Machine-learning estimates for materials that may not exist.

ML-r²SCAN gives AgMnSe2 (R3m) a bulk modulus B0 of 60 GPa.